KCrP2S7 (C2) by ML-r²SCAN → electronic contribution to the dielectric constant from r2SCAN 4.81
largely disordered PdY on amorphous SiO2 by ML-r²SCAN (remark: a learned potential made the glass; this method failed a lab check) → effective work function 3.18 eV
amorphous TiHfScON (23.9 at.% Ti, 10.7 at.% Hf, 5.2 at.% Sc, 26.5 at.% O and 33.7 at.% N) by ML-r²SCAN (remark: a learned potential made the glass) → dielectric constant κ (static) 31.3
junction between Ga0.75In0.25Sb and Al0.25In0.75As, pseudomorphic on InAs(001) by ML-HSE06 + SOC (remark: this method failed a lab check) → valence band step from the second layer to the first layer 0.77 eV